# ML estimates for possibly hypothetical materials

an ML model of a learned potential predicts that a-S-Sb-Te (38 at.% Sb and 21 at.% Te, balance S) has a volumetric mass density of 4.80 g/cm3.